Calculated results with some random noise added

We ran approximate HSE06 on the nearest-neighbour configuration of Zn occupying one Ga site and Li occupying one Ga site in β-Ga2O3 and found that its transition level above valence band (-2/-3) is 2.09 eV. We ran approximate HSE06 on S on N's site next to Zn on Al's site in wurtzite AlN and found that its stabilization energy of the pair in S_N(+1) + Zn_Al(0) → S_N–Zn_Al(+1) is 0.92 eV.